Estimates, from a fitted model

For each compound: ML-estimated lattice constant a [Angstrom]; ML-estimated bulk modulus [GPa]; ML-estimated thermal conductivity [W/mK]
Ag2ZrBr6 (Fm-3m) 9.0 20 0.40
SrNi2(NO4)2 (R-3, no. 148) 5.64 57 2.8
BaSb2Au (P4/nmm, no. 129) 4.80 48 5.7
Ce4AgCd (F-43m, no. 216) 11.4 36 2.6
YTa8 (I4/mmm) 6.8 160 17
SrMgAg2V2O8 (P-3) 6.09 90 1.4
DyNb2 (P6_3/mmc, no. 194) 5.45 100 12
RbBiCl6 (R-3, no. 148) 9.2 12 0.62